Estimates for ideal, clean interfaces

Within ML-predicted r2SCAN+rVV10, Ir(111) in contact with CeO2(110) (remark: this method failed a lab check: a work of adhesion's change between two substrates) is found to have a work of separation of 1.45 J m⁻².
Within ML-predicted r2SCAN+rVV10, Pmn21 WTe2(001) with a Pm-3n V3Si(100) overlayer is found to have a work of separation of 1.4 J m⁻².